Surrogate-model predictions

{"formula": "ferroelectric orthorhombic HfO2", "case": "Zr atom occupying a Hf site paired with a Cu atom at an interstitial site", "xc": "surrogate HSE06", "remark": "shallow levels aren't counted", "-2/-3 level relative to the VBM [eV]": 5.91}
{"formula": "HfSiO4", "sg": "I41/amd", "case": "Ba on Si's site next to Cd on Si's site", "xc": "estimated HSE06", "remark": "shallow levels aren't counted", "-3/-4 level, VBM-referenced [eV]": 3.6}
{"formula": "zircon, ZrSiO4", "case": "In_Si-Sc_Zr complex", "xc": "ML-HSE06", "remark": "shallow levels aren't counted", "transition level above valence band (0/-1) [eV]": 0.78}
{"formula": "rhombohedral LaAlO3", "case": "Sn_Al substitution paired with a V_O vacancy", "xc": "surrogate HSE06", "remark": "shallow levels aren't counted", "transition level above valence band (+3/+1) [eV]": 2.84}
{"formula": "diamond", "case": "nearest-neighbor pair of interstitial sodium and a P_C substitution", "xc": "ML-HSE06", "remark": "shallow levels aren't counted", "+1/0 level, VBM-referenced [eV]": 4.11}
{"formula": "zinc-blende ZnS", "case": "Na on Zn's site next to W on Zn's site", "xc": "ML-estimated HSE06", "remark": "shallow levels aren't counted", "0/-1 ionization level above the VBM [eV]": 2.48}
{"formula": "monoclinic ZrO2", "case": "1NN complex of W substituting for Zr with Lu occupying one Zr site", "xc": "ML-estimated HSE06", "remark": "shallow levels aren't counted", "transition level for -1/-2 relative to the VBM [eV]": 5.02}
{"formula": "cubic BN", "case": "interstitial Ni with interstitial Fe as its nearest neighbour", "xc": "ML-HSE06", "remark": "shallow levels aren't counted", "0/-1 level relative to the VBM [eV]": 4.95}
{"formula": "wurtzite GaN", "sg": "P63mc", "case": "Fe_i-Ga_i complex", "xc": "ML-estimated HSE06", "remark": "shallow levels aren't counted", "transition level for +4/+3 relative to the VBM [eV]": 0.95}
{"formula": "beta-Si3N4", "case": "Ge on Si's site next to S on N's site", "xc": "surrogate HSE06", "remark": "shallow levels aren't counted", "transition level for +1/-1 relative to the VBM [eV]": 3.58}
{"formula": "monoclinic Ga2O3", "case": "Zr substitutional on Ga adjacent to an interstitial vanadium atom", "xc": "surrogate HSE06 hybrid DFT", "remark": "shallow levels aren't counted", "(2+/3+) triple donor level above the valence band [eV]": 2.75}
{"formula": "sapphire (Al2O3)", "case": "single Ca atom replacing Al and substitutional Nb on the Al site side by side", "xc": "ML-HSE06", "remark": "shallow levels aren't counted", "(+1/0) level measured from the valence band maximum [eV]": 4.24}
{"formula": "zinc-blende InP", "case": "substitutional magnesium on the indium sublattice paired with interstitial carbon", "xc": "surrogate HSE06", "remark": "shallow levels aren't counted", "location of ε(0/-1) above the valence band edge [eV]": 1}
{"formula": "bixbyite In2O3", "sg": "Ia-3", "case": "nearest-neighbor pair of substitutional Re on the In sublattice and Mn replacing an In atom", "xc": "estimated HSE06", "remark": "shallow levels aren't counted", "+2/+1 ionization level above the VBM [eV]": 2.27}
{"formula": "zinc-blende GaAs", "case": "substitutional F on the As site in the first coordination shell of a single Te atom replacing As", "xc": "ML-estimated HSE06", "remark": "shallow levels aren't counted", "transition level for +3/+1 relative to the VBM [eV]": 0.29}
{"formula": "rutile TiO2", "case": "C on Ti's site next to interstitial F", "xc": "ML-predicted HSE06", "remark": "shallow levels aren't counted", "ε(0/-1) above the valence band maximum [eV]": 0.82}
{"formula": "bulk 2H-WS2", "case": "Ge_W-Hf_W pair", "xc": "ML-HSE06", "remark": "shallow levels aren't counted", "energy of the -1/-2 transition above the valence band top [eV]": 0.56}
{"formula": "4H-SiC", "case": "nearest-neighbour pair of substitutional La on the Si site and Sn substituting for C", "xc": "ML-HSE06", "remark": "shallow levels aren't counted", "energy of the 0/-1 transition above the valence band top [eV]": 1.71}
{"formula": "ceria (CeO2)", "sg": "Fm-3m", "case": "nearest-neighbor pair of a lithium atom at an interstitial site and a V_O vacancy", "xc": "ML-estimated HSE06", "remark": "shallow levels aren't counted", "+3/+1 level, VBM-referenced [eV]": 2.58}
{"formula": "InGaZnO4", "sg": "P2/m", "case": "complex of Ba in place of one Zn atom and Re in place of one Zn atom, an ordered alloy", "xc": "ML-estimated HSE06", "remark": "shallow levels aren't counted", "thermodynamic charge transition level (+4/+3) from the valence band [eV]": 0.97}
{"formula": "zinc-blende SiGe", "case": "boron substituting for silicon paired with a nickel atom at an interstitial site, an ordered alloy", "xc": "estimated HSE06", "remark": "shallow levels aren't counted", "thermodynamic +1/0 level above the valence band [eV]": 0.03}
{"formula": "α-quartz SiO2", "case": "complex of Te substituting for O and one Mg atom in place of a host Si atom at nearest-neighbour separation", "xc": "ML-HSE06", "remark": "shallow levels aren't counted", "ε(+2/+1) − E_V [eV]": 1.71}
{"formula": "rock-salt MgO", "case": "Sr_Mg substitutional defect paired with one Se atom in place of a host O atom at nearest-neighbour distance", "xc": "surrogate HSE06", "remark": "shallow levels aren't counted", "ε(+1/0) above the valence band maximum [eV]": 1.3}
{"formula": "Si2N2O", "sg": "Cmc21", "case": "interstitial K next to interstitial K", "xc": "estimated HSE06", "remark": "shallow levels aren't counted", "ε(0/-2) above the valence band maximum [eV]": 6.32}